Surrogate-model predictions

With surrogate HSE, we obtain for the Zr_Al-Ag_Al complex in α-aluminum oxide [R-3c] a binding energy for Ag_Al[2-] + Zr_Al[1+] -> (Ag_Al-Zr_Al)[1-] (positive = bound) of 1.28 eV.